Task: estimate the ML-r2SCAN meta-GGA result for Zn8In6Co5Rh7 (space group P42/mcm).
Answer: plasma frequency 3.32 eV

Q: What does ML-r2SCAN meta-GGA give for Ti2WBe9 (space group R3m)?
A: The plasma frequency is 2.83 eV.

Q: What does ML-r2SCAN meta-GGA give for Ca2Ni4AgSn3 (space group P-4m2)?
A: The plasma frequency is 4.30 eV.

Task: estimate the ML-r2SCAN meta-GGA result for V2CuRh (space group P4/mmm).
Answer: plasma frequency 4.93 eV

Q: What does ML-r2SCAN meta-GGA give for WRe4C2N (space group P-6m2)?
A: The plasma frequency is 4.39 eV.

Q: What does ML-r2SCAN meta-GGA give for ordered SnAs0.8P0.2 (space group I4/mmm)?
A: The plasma energy in r2SCAN is 8.11 eV.

Q: What does ML-r2SCAN meta-GGA give for ZrV4Sb4Pd3Rh2 (space group P-1)?
A: The plasma frequency is 1.43 eV.

Q: What does ML-r2SCAN meta-GGA give for Ti2FePt6 (space group Fmmm)?
A: The plasma frequency is 4.10 eV.

Task: estimate the ML-r2SCAN+rVV10 result for ordered Ba0.5Ca0.5Bi (space group R-3m).
Answer: plasma frequency 3.10 eV

Q: What does ML-r2SCAN meta-GGA give for Y4Ru3Pd (space group P4/mmm)?
A: The plasma frequency is 5.10 eV.

Task: estimate the ML-r2SCAN meta-GGA result for YAu2Si2 (space group I4/mmm).
Answer: plasma frequency 4.99 eV

Q: What does ML-r2SCAN, from the Fermi surface give for NaV5HO2 (space group Cm)?
A: The mean plasma frequency is 2.36 eV.

Task: estimate the ML-r2SCAN meta-GGA result for TiInSe (space group Immm).
Answer: plasma frequency 3.46 eV

Q: What does ML-r2SCAN meta-GGA give for Hf4GaBi (space group I422)?
A: The plasma frequency is 2.89 eV.

Task: estimate the ML-r2SCAN meta-GGA result for Hf6ZnGa2 (space group P-62m).
Answer: plasma frequency 3.80 eV

Q: What does ML-r2SCAN meta-GGA give for Zr4Pd3Cu (space group Pm)?
A: The plasma frequency is 2.62 eV.